Approximate values from a learned model for materials that may not exist (not calculations):

With ML-r2SCAN+rVV10, we obtain for the Ti2CCl2/MoSSe monolayer (S side down) junction a unrelaxed work of separation of 0.30 J/m².
Calculations on the WSi2 (110)/SnSe monolayer junction with ML-r2SCAN+rVV10 yield a unrelaxed work of separation of 1.54 J/m².
With ML-r2SCAN+rVV10, we obtain for the Nb (110)/GaS monolayer junction a unrelaxed work of separation of 4.65 J/m².
Calculations on the Pd (110)/ZrNCl monolayer junction with ML-r2SCAN+rVV10 yield a unrelaxed work of separation of 0.65 J/m².
With ML-r2SCAN+rVV10, we obtain for the Fe (110)/PtS2 monolayer junction a unrelaxed work of separation of 2.03 J/m².
With ML-r2SCAN+rVV10, we obtain for the Cd (10-10)/BiOBr monolayer junction a unrelaxed work of separation of 0.28 J/m².
Calculations on the IrTe2/MoSi2N4 monolayer junction with ML-r2SCAN+rVV10 yield a unrelaxed work of separation of 0.29 J/m².
Calculations on the Nb2CS2/MoTe2 monolayer junction with ML-r2SCAN+rVV10 yield a unrelaxed work of separation of 0.36 J/m².
Calculations on monolayer GaTe on Ir(111) with ML-r2SCAN+rVV10 yield a unrelaxed work of separation of 1.23 J/m².
With ML-r2SCAN+rVV10, we obtain for monolayer GaS on Tl(10-10) a unrelaxed work of separation of 0.29 J/m².
With ML-r2SCAN+rVV10, we obtain for monolayer SnS2 on Mo(111) a unrelaxed work of separation of 7.90 J/m².
Calculations on the VSe2/Bi2Te3 monolayer junction with ML-r2SCAN+rVV10 yield a unrelaxed work of separation of 0.27 J/m².
With ML-r2SCAN+rVV10, we obtain for monolayer Bi2Te3 on Y(0001) a unrelaxed work of separation of 3.52 J/m².
Calculations on monolayer WSi2N4 on NbN(100) with ML-r2SCAN+rVV10 yield a unrelaxed work of separation of 0.57 J/m².
With ML-r2SCAN+rVV10, we obtain for monolayer MoSe2 on Cu3Au(111) a unrelaxed work of separation of 0.79 J/m².
Calculations on monolayer WSi2N4 on Co(10-10) with ML-r2SCAN+rVV10 yield a unrelaxed work of separation of 0.54 J/m².
Calculations on the In (101)/PtTe2 monolayer junction with ML-r2SCAN+rVV10 yield a unrelaxed work of separation of 0.57 J/m².
Calculations on monolayer SnO on Al(110) with ML-r2SCAN+rVV10 yield a unrelaxed work of separation of 0.63 J/m².
Calculations on monolayer Bi2Te3 on In(001) with ML-r2SCAN+rVV10 yield a unrelaxed work of separation of 0.42 J/m².
With ML-r2SCAN+rVV10, we obtain for the Tl (10-10)/SnSe2 monolayer junction a unrelaxed work of separation of 0.69 J/m².
Calculations on the VS2/PdS2 monolayer junction with ML-r2SCAN+rVV10 yield a unrelaxed work of separation of 0.31 J/m².
With ML-r2SCAN+rVV10, we obtain for monolayer TiS3 on ZrC(100) a unrelaxed work of separation of 0.69 J/m².
Calculations on monolayer InSe on Pt(111) with ML-r2SCAN+rVV10 yield a unrelaxed work of separation of 0.88 J/m².
With ML-r2SCAN+rVV10, we obtain for the TiSe2/MoTe2 monolayer junction a unrelaxed work of separation of 0.30 J/m².